Calculated results with some random noise added

1. 4H-SiC, Ni_int in the 0 charge state: approximate HSE06 kinetic barrier to long-range diffusion (within the (0 0 1) plane) 1.67 eV
2. α-quartz SiO2, Al_Si-K_i pair: approximate HSE06 binding energy for all-neutral constituents 7.25 eV
3. α-Al2O3, first-neighbour pair formed by interstitial H and the F_O substitutional defect: approximate HSE06 (remark: a lower state of F_O–H_i(+3) may be missing) defect-pair binding energy for F_O(+1) + H_i(+1) + h⁺ → F_O–H_i(+3) -0.16 eV
4. diamond-cubic Ge, complex of an interstitial F atom and As substituting for Ge at nearest-neighbour separation: approximate HSE06 binding energy for all-neutral constituents 1.33 eV
5. GaN (space group P63mc), Ge on interstitial sites [+4], wurtzite: approximate r2SCAN (remark: In r2SCAN a form with the displaced host atom further from the guest, or the host further rearranged, lies up to 0.5 eV below the lowest compact form) long-range migration barrier (within the (0 0 1) plane) 1.87 eV
6. silicon, C_Si-O_i complex: approximate HSE06 neutral-state association energy 0.72 eV
7. monoclinic ZrO2 (space group P21/c), Sc at a site normally held by Zr paired with C at a site normally held by O at nearest-neighbour distance: approximate HSE06 thermodynamic charge transition level (+1/-3) from the valence band 3.24 eV
8. MoS2, 0 state of Se on the S site paired with a S vacancy, bulk 2H: approximate r2SCAN (remark: At the highest saddle the closed shell isn't the lowest electronic state; If the spin changes on the way, to 2 unpaired electrons, the barrier in r2SCAN could be as low as 2.49 eV; If the spin changes on the way, to 2 unpaired electrons, the barrier in HSE06 could be as low as 2.41 eV) migration enthalpy (within the (0 0 1) plane) 2.49 eV
9. ZnO (space group P63mc), diffusing Ru interstitials in charge state +2, wurtzite: approximate HSE06 (remark: At the highest saddle the closed shell isn't the lowest electronic state; If the spin changes on the way, to 4 unpaired electrons, the barrier in r2SCAN in the smaller cell could be as low as 1.13 eV; If the spin changes on the way, to 2 unpaired electrons, the barrier in r2SCAN could be as low as 1.01 eV; If the spin changes on the way, to 2 unpaired electrons, the barrier in HSE06 could be as low as 1.35 eV) migration barrier (within the (0 0 1) plane) 2.04 eV
10. C (space group Fd-3m), aluminum at a carbon site paired with a carbon interstitial: approximate HSE06 (remark: Al_C–C_i(+3) has rearranged away from the named sites; Al_C–C_i(+3) may not be converged; Al_C–C_i(+2) has rearranged away from the named sites) +3/+2 level, VBM-referenced 0.84 eV
11. monoclinic HfO2, Al substituting for Hf and an extra Cu atom between lattice sites on neighbouring sites: approximate HSE06 0/-2 thermodynamic level (from VBM) 4.94 eV
12. GaAs, Ti on the Ga site paired with a Ga vacancy carrying total charge -2, zinc-blende: approximate HSE06 energy barrier for diffusion (excluding formation) (in all three dimensions) 2.51 eV